Rough figures, taken from calculations and perturbed at random

## β-Ga2O3 (C2/m), Li on Ga's site next to Li on Ga's site
approximate DFT-HSE06 results
(−/3−) transition level above the valence band: 2.21 eV